# Learned estimates of DFT results for possibly hypothetical materials

ML-hybrid DFT (HSE06) predicts that Rb2BaP4 [Fddd] has a predicted least direct gap of 1.38 eV.
ML-DFT (r2SCAN) gives Na3Ta3O6(BO3)2 [P-62m] a distance to the next valence band of 0.000 eV.
ML-r2SCAN+U predicts that AlMo(BO3)2 [R32] has an isochoric specific heat at 298 K of 0.607 J/(g K).
ML-r2SCAN shifted to the HSE06 gap gives CaCuP3O4F7 [Cc] an onset of direct absorption at 10 per μm of 5.60 eV.
ML-r2SCAN+U shifted to the HSE06 gap predicts that SrCa2Cr10O18 [P-3] has a refractive index at 589 nm (across c) of 2.21.
ML-r2SCAN and r2SCAN+rVV10 predicts that ZnFeGaTeS3 [C222_1] has a birefringence of 0.168.
ML-DFT (r2SCAN) predicts that AlHfNbO6 [P-31c] has a distance to the next valence band of 0.031 eV.
ML-r2SCAN+rVV10 and r2SCAN gives Cu3VTeS3 [R3m] a hole Frohlich coupling of 0.097.